Properties predicted by machine learning for possibly hypothetical materials:

With ML-r²SCAN+rVV10, we obtain for CsMgCrTeS2 [P21/m, No. 11] an estimated VBM–CBM gap of 0.8 eV. Calculations on glassy Ge49Te34As13Se4 with ML-r²SCAN+D3 (remark: a learned potential made the glass) yield an estimated band gap excluding tail states of 1.0 eV. Calculations on amorphous Hf95Al5 oxynitride with 16% N with ML-r²SCAN (remark: a learned potential made the glass) yield a zero-frequency dielectric constant of 21. With ML-r²SCAN+rVV10, we obtain for Li(110) on ZrO2(101) (tetragonal zirconia structure) (remark: this method failed a lab check) a reversible work per unit area to separate the interface into two free surfaces of 1.2 J/m^2. Calculations on Ni7Be4Bi [P-4, No. 81] with ML-PBEsol yield a bulk modulus K of 163 GPa. With ML-r²SCAN, we obtain for ZrO2 with a crystalline VZrN2 metal gate, with 2 interfacial O atoms per nm² (remark: a learned potential made the glass; this method failed a lab check) an eWF of 3.9 eV. With ML-r²SCAN, we obtain for Sc3Pd2Cu [P-3m1, No. 164] a ħω_p of 5.3 eV. Calculations on the (10-14) surface plane of Sr3As4O12Br2 [R-3, No. 148] with ML-r²SCAN yield an ionization energy of 7.1 eV. Calculations on the (120) surface plane of AlSiCAs [Pmn21, No. 31] with ML-r²SCAN yield a specific surface energy of 1.5 J/m^2. Calculations on an AlGaSb (87.5% Al)/AlPSb (81.25% Sb) heterostructure, (001) orientation, at the in-plane lattice constant of Al0.9375Ga0.0625Sb with ML-HSE06+SOC (remark: this method failed a lab check) yield a conduction band lineup (AlP0.1875Sb0.8125 measured from Al0.875Ga0.125Sb) of -0.3 eV. Calculations on glassy Si0.66La0.26Sr0.08O1.61N0.12 with an ML model of a learned potential yield a ρ_mass of 3.7 g/cm3. With ML-r²SCAN with HSE06 band edges, we obtain for a Mg_{Cu} center in orthorhombic CuNb2O6 (remark: further charges may be stable) an E(0/1-) - E_VBM of 2.0 eV.